Estimated by a model fitted to DFT

- ceria (CeO2) (Fm-3m), Li_i defect as a nearest neighbour of an extra Ni atom between lattice sites: ML-predicted HSE06 (remark: shallow levels aren't counted) transition level for +4/+3 relative to the VBM 0.72 eV
- HfSiO4 (I41/amd), Cl interstitial beside substitutional Al on the Hf sublattice: ML-HSE06 (remark: shallow levels aren't counted) transition level above valence band (-1/-2) 4.57 eV
- monoclinic HfO2 (P21/c), complex of Cu replacing a Hf atom and a Sc atom occupying a Hf site: estimated HSE06 (remark: shallow levels aren't counted) -1/-2 ionization level above the VBM 1.37 eV
- BN, Sr_B–V_B pair in charge state -4, zinc-blende: ML-r2SCAN rate-limiting migration barrier 3.67 eV
- wurtzite AlN (P63mc), Ga_N-Na_i complex: surrogate HSE06 (remark: shallow levels aren't counted) ε(0/-1) above the valence band maximum 3.91 eV
- α-quartz SiO2 (P3221), interstitial Fe next to interstitial H: surrogate HSE06 neutral binding energy 1.67 eV
- ZnSe, Pd interstitial [0], zinc-blende: ML-predicted r2SCAN energy barrier for diffusion (excluding formation) 0.4 eV
- 4H-SiC, interstitial H atom next to a single Sr atom replacing Si: ML-estimated HSE06 (remark: shallow levels aren't counted) 0/-1 thermodynamic level (from VBM) 1.16 eV
- Hf0.5Zr0.5O2 in hafnia's polar orthorhombic form, with Hf and Zr in alternate (001) planes, Zr vacancy and Mg at a site normally held by Zr on neighbouring sites: ML-predicted HSE06 (remark: shallow levels aren't counted) 0/-1 level relative to the VBM 1.41 eV
- α-Al2O3, B_Al-O_i complex: ML-estimated HSE06 pair binding energy for a Fermi level at the valence band's top 0.87 eV
- GaSb, Cu_Ga–V_Ga pair in the +1 charge state, zinc-blende: ML-predicted r2SCAN migration enthalpy 1.42 eV
- monoclinic ZrO2, Hf in place of one Zr atom paired with an extra, interstitial Be atom: ML-HSE06 fixed-charge binding energy for Hf_Zr(0) + Be_i(+2) → Hf_Zr–Be_i(+2) 0.04 eV